Estimates, from a fitted model

Columns: ML-estimated energy gap [electronvolts]; ML-estimated formation energy [eV/atom]; ML-estimated total thermal conductivity [W/(m K)]
Ba2 Na1 Nb3 O10 is 3.37 -3.03 1.50
Ba1 Mn1 S3 Si1 Te1 is 2.61 -1.33 0.98
N1 Na2 O2 P1 is 5.37 -1.93 2.46
Bi2 K1 Na1 Se4 is 0.77 -0.74 0.68
Cr0.05Fe0.95PSe3 is 1.26 -0.33 4.83
Cs1.34K0.66PdBr6 is 1.51 -1.13 0.61
Cd4 In5 K1 Te12 is 1.33 -0.50 0.76
As2 Bi1 Ce1 O8 is 3.05 -2.06 2.40
In2 O7 W4 is 0.71 -1.59 5.4
In6 S14 Si1 Zn3 is 2.73 -0.84 1.71
Tl0.7In0.8Sn0.3Se2 is 1.65 -0.54 0.421
B3 H12 Lu1 is 6.19 -0.21 4.06
Rb9Nd3TeI6O21 is 3.26 -1.79 0.79
Sb1.4In0.6Te3 is 0.35 -0.20 0.60
Sb2Se2.39S0.61 is 1.20 -0.26 0.88
Cd0.05Cu0.95O6P2 is 3.28 -2.08 3.91
Li2HgGeSe4 (Pmn21) is 1.74 -0.73 1.13
Er1 Na1 Se3 Zn1 is 2.49 -1.52 1.37
Ag2Ga2SnS6 is 2.32 -0.62 0.77
Er2HfS5 is 1.44 -2.11 1.55
Ba1 F1 H4 O5 P1 is 7.22 -2.11 0.96
Sn1 Te3 is 0.51 -0.17 3.62
As1 I3 O1 is 1.72 -0.43 0.69